crystal	space group	case	functional	remark	result
interface of SrZrO₃ with KTaₓNb₁₋ₓO₃ (x = 0.5), pseudomorphic on PbZrO₃(001)	-	-	an ML model of a dielectric-dependent hybrid+SOC	this method failed a lab check	electron barrier from the first layer into the second -2.25 eV
AuHf₃Ni₂Zn₃	No. 164	-	ML-DFT (r2SCAN)	-	plasma frequency 3.43 eV
In0.25Al0.25Ga0.5P/Si0.875Ge0.0625Sn0.0625 on GaAs(001)	-	-	ML-HSE06+SOC	this method failed a lab check	hole barrier from the first layer into the second -0.51 eV
Al₂CaN₆Si₂Sr	No. 1	-	ML-DFT (r2SCAN)	-	static permittivity 12.4
potassium metaborate (KBO₂)	No. 122	B self-interstitial	ML-DD-RSH-CAM	further charges may be stable	transition level above valence band (0/-1) 6.55 eV
Fr2Na4Ti3F18	P42/mnm	-	ML-DFT (r2SCAN)	-	mean electron mass 42 electron masses
Ag(111) deposited on PbF₂(111) (fluorite type)	-	-	ML-r2SCAN+rVV10 with HSE06 band edges	-	electron barrier 2.25 eV
Tc₃Al on amorphous HfO₂	-	-	ML-DFT (r2SCAN)	a learned potential made the glass	unrelaxed work of separation 2.43 J/m²
Mo₇Sn₂₄Te₃₂V	No. 160	-	ML-r2SCAN+rVV10	-	shear modulus 28.5 GPa
PrZn₃	No. 225	(100) surface plane	ML-DFT (r2SCAN)	-	surface energy 1.05 J/m²
Nb₃Pt/InP(001)	-	-	ML-DFT (r2SCAN)	-	interface energy 0.17 J/m²
Mn3CoGe2	P-6m2	(20-21) surface	ML-DFT (r2SCAN)	-	work function 4.32 eV